Estimates for ideal, clean interfaces

ML-estimated r2SCAN+rVV10 predicts that cubic Fe₄N(110) on top of rhombohedral Bi₃Se₄(0001) has an ideal work of separation (W_sep) of 2.1 J m⁻².